crystal  space group  functional  εs
MgGdAgS3  P21/m  ML-r²SCAN and r²SCAN+rVV10  17.5